Estimates for ideal, clean interfaces

F-43m BN(100) on P-3m1 Pd3P2S8(0001) was studied in ML-predicted r²SCAN+rVV10, where its work of separation equals 0.5 J/m2.

Within ML-predicted r²SCAN+rVV10, Pm-3m CsPbCl3(100) on F-43m GaAs(100) is found to have a work of separation of 0.7 J/m2.

cubic GaAs(110)/rhombohedral ZnSnF6(01-12) was studied in ML-predicted r²SCAN+rVV10, where its work of separation equals 0.6 J/m2.

Within ML-predicted r²SCAN+rVV10, fcc Pt(100)/pyrite-type PdSb2(100) is found to have a work of separation of 3 J/m2.

Within ML-predicted r²SCAN+rVV10, hexagonal Be(0001)/rhombohedral NaYS2(10-14) (remark: this method failed a lab check: work of separation) is found to have a work of separation of 0.7 J/m2.

cubic TbHg(100)/tetragonal CaO2(001) was studied in ML-predicted r²SCAN+rVV10 (remark: this method failed a lab check: work of separation), where its work of separation equals 6.7 J/m2.

cubic PtP2(110)/tetragonal CuBSe2(101) was studied in ML-predicted r²SCAN+rVV10, where its work of separation equals 1.5 J/m2.

Pm-3m RuAl(110) on I4/mmm Ba2ZrO4(001) was studied in ML-predicted r²SCAN+rVV10 (remark: this method failed a lab check: work of separation), where its work of separation equals 1.1 J/m2.

PbWO4(001) with a Pb(111) overlayer was studied in ML-predicted r²SCAN+rVV10 (remark: this method failed a lab check: a work of adhesion's change between two substrates), where its work of separation equals 0.5 J/m2.

P63/mmc Ru2B3(10-10) on Fm-3m SrF2(110) was studied in ML-predicted r²SCAN+rVV10 (remark: this method failed a lab check: work of separation), where its work of separation equals 1 J/m2.

fcc Co(111)/rhombohedral ZnPdF6(0001) was studied in ML-predicted r²SCAN+rVV10 (remark: this method failed a lab check: work of separation), where its work of separation equals 2.6 J/m2.

Within ML-predicted r²SCAN+rVV10, Pnma NiGe(101) on P-3m1 Ti2O(10-10) is found to have a work of separation of 4.3 J/m2.

hexagonal TiB2(0001)/zinc-blende AlSb(111)B was studied in ML-predicted r²SCAN+rVV10 (remark: this method failed a lab check: work of separation), where its work of separation equals 3.6 J/m2.

Within ML-predicted r²SCAN+rVV10, rhombohedral NaHF2(01-12)/cubic NaF(100) is found to have a work of separation of 0.4 J/m2.

Within ML-predicted r²SCAN+rVV10, rhombohedral CaCN2(01-12)/monoclinic BaBiO3(10-1) is found to have a work of separation of 0.7 J/m2.

trigonal SiTe2(0001)/orthorhombic ZnSiN2(100) was studied in ML-predicted r²SCAN+rVV10 (remark: this method failed a lab check: work of separation), where its work of separation equals 0.6 J/m2.

Within ML-predicted r²SCAN+rVV10, I-42d CuInTe2(001) on F-43m YNiSb(110) is found to have a work of separation of 1.6 J/m2.

cubic V3Sb(110)/cubic Ca(110) was studied in ML-predicted r²SCAN+rVV10, where its work of separation equals 2.3 J/m2.

P6/mmm YCu5(10-10) on P-6m2 WC(10-10) was studied in ML-predicted r²SCAN+rVV10, where its work of separation equals 3.8 J/m2.

Within ML-predicted r²SCAN+rVV10, fcc Pd(111)/trigonal GaPO4(10-10) (remark: this method failed a lab check: work of separation) is found to have a work of separation of 0.8 J/m2.

Fm-3m Co2MnSi(111) on Pm-3m MgAg(100) was studied in ML-predicted r²SCAN+rVV10, where its work of separation equals 2.9 J/m2.

tetragonal Y2BiO2(103)/hexagonal MoTe2(0001) was studied in ML-predicted r²SCAN+rVV10 (remark: this method failed a lab check: work of separation), where its work of separation equals 0.5 J/m2.

Within ML-predicted r²SCAN+rVV10, trigonal Ti2O(10-10)/tetragonal CdAs2(110) (remark: this method failed a lab check: work of separation) is found to have a work of separation of 2.9 J/m2.

Pm-3m PrHg(110) on Fm-3m ScSe(100) was studied in ML-predicted r²SCAN+rVV10, where its work of separation equals 1.1 J/m2.

P-62m Pd2Ge(11-21) on Pm-3m Cu3Au(100) was studied in ML-predicted r²SCAN+rVV10, where its work of separation equals 2.9 J/m2.

Within ML-predicted r²SCAN+rVV10, orthorhombic Cu2GeTe3(101)/tetragonal LaOF(101) (remark: this method failed a lab check: work of separation) is found to have a work of separation of 0.8 J/m2.

Within ML-predicted r²SCAN+rVV10, hexagonal AuSn(0001)/hexagonal Ti3Se4(10-10) is found to have a work of separation of 1.3 J/m2.

Within ML-predicted r²SCAN+rVV10, tetragonal GeO2(100)/tetragonal PrOCl(001) is found to have a work of separation of 0.3 J/m2.

Within ML-predicted r²SCAN+rVV10, orthorhombic ZrPtGe(001)/fcc Al(110) is found to have a work of separation of 3.3 J/m2.

Within ML-predicted r²SCAN+rVV10, P4/nmm BaHBr(001) on P63mc BeO(10-10) is found to have a work of separation of 0.6 J/m2.

P-6m2 NbN(10-12) on C2/c CaGa4O7(100) was studied in ML-predicted r²SCAN+rVV10 (remark: this method failed a lab check: work of separation), where its work of separation equals 2.9 J/m2.

fcc Pt(111)/hexagonal MgB2(10-11) was studied in ML-predicted r²SCAN+rVV10, where its work of separation equals 3.9 J/m2.